# Surrogate-model predictions for known or invented materials (not simulated directly)

When Sc4Rh3Mn in #8 is calculated with ML-DFT (r2SCAN), the formation energy is -0.76 eV per atom.